The room-temperature ML-estimated thermal expansion coefficient in Er0.9Yb0.1BO3 is 4.3 10⁻⁶/K. The room-temperature ML-estimated thermal expansion coefficient in Ti2Al0.99Sc0.01C (P63/mmc) is 11.1 10⁻⁶/K. The room-temperature ML-estimated thermal expansion coefficient in Co0.97Ge0.03 is 9.6 10⁻⁶/K.